Hf4InN3 (P4/mmm) was studied in ML-PBEsol, where its bulk modulus B_0 equals 199 GPa.

Within ML-r²SCAN+rVV10 with HSE06 band edges, cubic CdSe (110)/cubic GaP (110) is found to have a valence band discontinuity ΔE_v (positive if higher in CdSe) of -0.5 eV.

Within ML-r²SCAN+rVV10 with HSE06 band edges, orthorhombic SrCaGe (001)/hexagonal LiO (0001) is found to have a valence band discontinuity ΔE_v (positive if higher in SrCaGe) of 2.7 eV.

Mg10PtRh (Pm) was studied in ML-r²SCAN, where its electron-phonon resistivity at 300 K equals 13 micro-ohm cm.

rhombohedral Tl2GdTb2CsS6 (R-3m) was studied in ML-r²SCAN and r²SCAN+rVV10, where its ε_s equals 17.

Within ML-r²SCAN+rVV10, SrLa2Te4 (I-42d) (at 300 K) is found to have a lattice thermal conductivity κ_l in the absence of isotopic disorder of 1.2 W/m-K.

Within ML-HSE06+SOC, Si0.78125Ge0.21875/Si on Si0.5Ge0.5(110) (remark: this method failed a lab check) is found to have a valence band discontinuity ΔE_v (positive if higher in Si0.78125Ge0.21875) of 0.1 eV.

hexagonal InScSe2 (P63/mmc) was studied in ML-HSE06 with spin-orbit coupling where it matters, averaged at 300 K, over all directions, where its HSE06 mean hole effective mass m_h* equals 0.23 m₀.